Approximate values from a learned model

stack of two Au2Se3O10 monolayers / ML-r2SCAN+rVV10 (remark: this method failed a lab check) / interlayer separation energy 0.396 J/m^2
bilayer Bi2SeO6 / ML-r2SCAN+rVV10 (remark: this method failed a lab check) / interlayer separation energy 0.495 J/m^2
stack of two AcS2Se monolayers / ML-r2SCAN+rVV10 (remark: this method failed a lab check) / interlayer separation energy 0.337 J/m^2
stack of two AlGeS monolayers / ML-r2SCAN+rVV10 (remark: this method failed a lab check) / interlayer separation energy 0.249 J/m^2
stack of two NbMnTe3 monolayers / ML-r2SCAN+rVV10 (remark: this method failed a lab check) / interlayer separation energy 0.341 J/m^2
stack of two VSe2Br2 monolayers / ML-r2SCAN+rVV10 (remark: this method failed a lab check) / interlayer separation energy 0.229 J/m^2
rhombohedrally stacked bilayer HfS2 / ML-r2SCAN+rVV10 (remark: this method failed a lab check) / interlayer separation energy 0.273 J/m^2
stack of two SbI3 monolayers / ML-r2SCAN+rVV10 (remark: this method failed a lab check) / interlayer separation energy 0.192 J/m^2
stack of two Mn3Se4 monolayers / ML-r2SCAN+rVV10 (remark: this method failed a lab check) / interlayer separation energy 0.458 J/m^2
TiCl3 homobilayer (parent space group 151) / ML-r2SCAN+rVV10 (remark: this method failed a lab check) / interlayer separation energy 0.187 J/m^2
bilayer CdPSe3 / ML-r2SCAN+rVV10 (remark: this method failed a lab check) / interlayer separation energy 0.249 J/m^2
bilayer CrHCl / ML-r2SCAN+rVV10 (remark: this method failed a lab check) / interlayer separation energy 0.255 J/m^2